Estimates from a network trained on simulations for possibly hypothetical materials (not calculations)

With ML-r²SCAN, we obtain for LiNbMoO6 (Pbcn) a shear elastic modulus of 45.4 GPa.